# ML estimates

When amorphous Si84Al11P5 oxide is calculated with ML-r²SCAN (remark: a learned potential made the glass), the low-frequency dielectric constant is 4.00.

When amorphous As16Si12S47Se25 is calculated with ML-r²SCAN (remark: a learned potential made the glass), the low-frequency dielectric constant is 6.61.

When amorphous Ga65Ti18Zr17 oxide is calculated with ML-r²SCAN (remark: a learned potential made the glass), the low-frequency dielectric constant is 15.5.

When a-In0.87Sn0.07Ga0.06O1.535 is calculated with ML-r²SCAN (remark: a learned potential made the glass), the low-frequency dielectric constant is 15.9.

We ran ML-r²SCAN on amorphous Ge39As5Te56 (remark: a learned potential made the glass) and found that its low-frequency dielectric constant is 28.5.

We ran ML-r²SCAN on amorphous Zn73W20Ge7 oxide (remark: a learned potential made the glass) and found that its low-frequency dielectric constant is 13.0.

We ran ML-r²SCAN on a-Se67Sb27Ta6 (remark: a learned potential made the glass) and found that its low-frequency dielectric constant is 23.8.

We ran ML-r²SCAN on a-Ti0.79Si0.21O2 (remark: a learned potential made the glass) and found that its low-frequency dielectric constant is 19.8.

We ran ML-r²SCAN on amorphous As55W23Ga22 oxide (remark: a learned potential made the glass) and found that its low-frequency dielectric constant is 8.3.

When a-ZrO2-P2O5-HfO2-Nb2O5 (17.7 mol% P2O5, 11 mol% HfO2 and 4.3 mol% Nb2O5, balance ZrO2) is calculated with ML-r²SCAN (remark: a learned potential made the glass), the low-frequency dielectric constant is 14.8.

We ran ML-r²SCAN on a-Al2O3-P2O5-Na2O (32 mol% P2O5 and 16 mol% Na2O, balance Al2O3) (remark: a learned potential made the glass) and found that its low-frequency dielectric constant is 5.93.

We ran ML-r²SCAN on amorphous Ge19As12Te69 (remark: a learned potential made the glass) and found that its low-frequency dielectric constant is 25.7.

When amorphous In50Al34Zr16 oxynitride with 28% N is calculated with ML-r²SCAN (remark: a learned potential made the glass), the low-frequency dielectric constant is 16.9.

We ran ML-r²SCAN on amorphous N40H37Sc10Ti13 at 2.367 g/cm³ (remark: a learned potential made the glass) and found that its low-frequency dielectric constant is 14.1.

When a-Si0.95Hf0.05O1.63N0.24 is calculated with ML-r²SCAN (remark: a learned potential made the glass), the low-frequency dielectric constant is 4.72.

We ran ML-r²SCAN on a-Al49C40Ni11 (mass density 2.591 g cm⁻³) (remark: a learned potential made the glass) and found that its low-frequency dielectric constant is 14.8.

We ran ML-r²SCAN on amorphous Ta47Ge37La16 oxide (remark: a learned potential made the glass) and found that its low-frequency dielectric constant is 14.2.

When amorphous PbO/Ta2O5-doped TiO2 (21.4 mol% PbO and 2 mol% Ta2O5) is calculated with ML-r²SCAN (remark: a learned potential made the glass), the low-frequency dielectric constant is 30.7.

We ran ML-r²SCAN on amorphous Nb2O5-doped Al2O3 (22 mol% Nb2O5) (remark: a learned potential made the glass) and found that its low-frequency dielectric constant is 11.7.

We ran ML-r²SCAN on a-B2O3-SrO-ZnO (32.1 mol% SrO and 21.9 mol% ZnO, balance B2O3) (remark: a learned potential made the glass) and found that its low-frequency dielectric constant is 7.6.

When amorphous Se51La29P20 oxide is calculated with ML-r²SCAN (remark: a learned potential made the glass), the low-frequency dielectric constant is 11.0.

When amorphous Ge47Zn44Cr9 oxide is calculated with ML-r²SCAN (remark: a learned potential made the glass), the low-frequency dielectric constant is 10.2.

We ran ML-r²SCAN on a-GeO2-B2O3 (27.4 mol% B2O3, balance GeO2) (remark: a learned potential made the glass) and found that its low-frequency dielectric constant is 4.76.

We ran ML-r²SCAN on a-La2O3-Ta2O5-SnO2 (26.1 mol% SnO2 and 18.3 mol% Ta2O5, balance La2O3) (remark: a learned potential made the glass) and found that its low-frequency dielectric constant is 22.5.

When a-ZnO-SnO2-MgO (23 mol% SnO2 and 20 mol% MgO, balance ZnO) is calculated with ML-r²SCAN (remark: a learned potential made the glass), the low-frequency dielectric constant is 13.2.

When a-Te34Se27Si23Zn16 is calculated with ML-r²SCAN (remark: a learned potential made the glass), the low-frequency dielectric constant is 10.1.

When amorphous Ga2O3-doped SiO2 (12.4 mol% Ga2O3) is calculated with ML-r²SCAN (remark: a learned potential made the glass), the low-frequency dielectric constant is 4.70.

When a-Se63Ge24As13 is calculated with ML-r²SCAN (remark: a learned potential made the glass), the low-frequency dielectric constant is 8.9.

When a-Si0.47Al0.27B0.26O0.47N0.84 is calculated with ML-r²SCAN (remark: a learned potential made the glass), the low-frequency dielectric constant is 7.41.

When a-SiO2-B2O3-GeO2-TiO2 (20.7 mol% GeO2, 18.4 mol% TiO2 and 14.9 mol% B2O3, balance SiO2) is calculated with ML-r²SCAN (remark: a learned potential made the glass), the low-frequency dielectric constant is 5.13.

When a-Se63Te19Ge18 is calculated with ML-r²SCAN (remark: a learned potential made the glass), the low-frequency dielectric constant is 11.5.

We ran ML-r²SCAN on amorphous Al64Te36 oxide (remark: a learned potential made the glass) and found that its low-frequency dielectric constant is 11.5.